Formula & Space group & Method & Highest longitudinal phonon frequency at gamma [cm-1] \\
\hline
CuF₆Fe & #1 & ML-r²SCAN & 636 \\
CuNa₃O₁₂Ta₄ & #115 & ML-r²SCAN & 925 \\